Q: What does ML-r²SCAN+rVV10 with HSE06 band edges give for P2_1/c TaON(111) covered by P-4m2 CdZnTe2(100) [zincblende (110)]?
A: The valence offset (film less substrate) is 2.0 eV.

Task: estimate the ML model of a learned potential result for amorphous Ge31Si10Te59.
Answer: density 5.0 g/cm³

Task: estimate the ML-hybrid DFT (HSE06) result for SrNd2Co2ZnO8 (P4/mmm) (remark: 4f levels left out).
Answer: predicted band gap 1.7 eV

Q: What does ML-r²SCAN+rVV10 give for amorphous Hf40Mo32Ta28 oxide (remark: a learned potential made the glass)?
A: The formation energy is -3.0 eV/atom.